Cu$_2$MgSSe$_3$Si in Cm by ML-HSEsol → estimated band gap E$_g$ 2.3 eV
Sr2ZnAlN3 in P1 by ML-r2SCAN → formation energy -0.9 eV per atom
Bi(0001)/1L phosphorene contact by ML-r2SCAN+rVV10 → unrelaxed interfacial cleavage energy 0.4 J m⁻²
O$_4$TiZn$_2$ in P4$_3$22, at 300 K by ML-r2SCAN → lattice thermal conductivity without isotope scattering 5 W/(m K)
NiRh2Au3 in P4/mmm by ML-r2SCAN → electron-phonon resistivity at 300 K 12 uOhm cm
Ag$_3$Bi$_6$Hf$_2$Ni$_2$Pd$_4$Zr in P-1 by ML-r2SCAN (remark: without LO-TO splitting) → highest Γ-point phonon frequency 207 cm^-1
double-layer CdBr$_2$ by ML-r2SCAN+rVV10 (remark: this method failed a lab check) → energy per unit area required to separate the layers 0.18 J m⁻²
AlP$_{0.75}$As$_{0.25}$–In$_{0.25}$Al$_{0.75}$As$_{0.6875}$Sb$_{0.3125}$ heterointerface on In$_{0.5625}$Ga$_{0.4375}$Sb(110) by ML-HSE06+SOC (remark: this method failed a lab check) → CBM of the second layer relative to the first layer 0.5 eV
Sr$_{0.5}$Ba$_{0.5}$TiO$_3$–NaTaO$_3$ heterointerface on BiScO$_3$(001) by an ML model of a dielectric-dependent hybrid+SOC (remark: this method failed a lab check) → CBM of the second layer relative to the first layer 0.4 eV
PbSiS3 in P21/c, S on Si's site by ML-r2SCAN+rVV10 with HSE06 band edges (remark: further charges may be stable) → charge-state transition level (1+/0) referenced to the VBM 0.8 eV
In$_2$Rb$_2$S$_9$Sb$_2$ in Pmn2$_1$ by ML-r2SCAN+rVV10 → bulk modulus B$_0$ 22 GPa
Ca$_{13}$CdO$_{16}$Zr in P2$_1$2$_1$2 by ML-r2SCAN → high-frequency dielectric constant ε$_∞$ (r2SCAN) 3.6